According to ML-r2SCAN, Ta2Co2NiIrIn2 (No. 35) has a real part ε1 of the complex permittivity for 633 nm light of 15.2.
At the ML-r2SCAN+rVV10 level, a neutral Sb vacancy in ZnGeSb2 (I-42d) (Sb-rich) shows a formation energy without structural relaxation of 2.66 eV.